Estimated by a model fitted to DFT

Task: estimate the ML-estimated r2SCAN+rVV10 result for P6/mmm ZrB2(0001) on Fm-3m InTe(111).
Answer: work of separation 2.7 J/m²

Q: What does ML-estimated r2SCAN+rVV10 give for Ia-3 In2O3(100) covered by Pnma Cd2GeAs4(001)?
A: The work of separation is 1.2 J/m².

Q: What does ML-estimated r2SCAN+rVV10 give for I4/mmm Na4OI2(001) covered by I-42d CuInTe2(001)?
A: The work of separation is 0.19 J/m².

Q: What does ML-estimated r2SCAN+rVV10 give for Pm-3m ScPt3(100) covered by P6/mmm HfB2(11-20)?
A: The work of separation is 4.59 J/m².

Q: What does ML-estimated r2SCAN+rVV10 give for Fm-3m Cu(111) covered by P-421c Pd4S(100)?
A: The work of separation is 3.32 J/m².

Q: What does ML-estimated r2SCAN+rVV10 give for Pna21 ZnSiN2(100) on P-3m1 MgAl2C2(10-11)?
A: The work of separation is 1.46 J/m².

Q: What does ML-estimated r2SCAN+rVV10 give for P21/m Bi2In4S9(100) covered by Pm-3m CsPbCl3(100)?
A: The work of separation is 0.27 J/m².

Task: estimate the ML-estimated r2SCAN+rVV10 result for Na(110) on Ga2O3(100) (β-gallia structure) (remark: this method failed a lab check: a work of adhesion's change between two substrates).
Answer: work of separation 0.8 J/m²

Task: estimate the ML-estimated r2SCAN+rVV10 result for P3121 AlPO4(0001) covered by Pnma NdBO3(100).
Answer: work of separation 2.15 J/m²

Q: What does ML-estimated r2SCAN+rVV10 give for P-6m2 WN(10-10) on I-4 ZnAl2Se4(100) (remark: this method failed a lab check: work of separation)?
A: The work of separation is 0.26 J/m².

Q: What does ML-estimated r2SCAN+rVV10 give for C2/m CuAl(001) on Im-3m Fe(111)?
A: The work of separation is 3.52 J/m².

Task: estimate the ML-estimated r2SCAN+rVV10 result for Pmn21 Cu2MgSiS4(010) covered by Pm-3m KMgF3(100).
Answer: work of separation 0.31 J/m²

Q: What does ML-estimated r2SCAN+rVV10 give for Pnma GdAlO3(001) covered by C2/m NbSb2(20-1) (remark: this method failed a lab check: work of separation)?
A: The work of separation is 0.46 J/m².

Q: What does ML-estimated r2SCAN+rVV10 give for C2/m TaAs2(20-1) covered by I4/mmm Pa(110)?
A: The work of separation is 3.48 J/m².

Task: estimate the ML-estimated r2SCAN+rVV10 result for P63/m Ba4Ta2O9(0001) covered by I41/amd NbBO4(100).
Answer: work of separation 0.59 J/m²

Q: What does ML-estimated r2SCAN+rVV10 give for P6422 TaSi2(10-10) covered by Pm-3m ErMg(100)?
A: The work of separation is 3.48 J/m².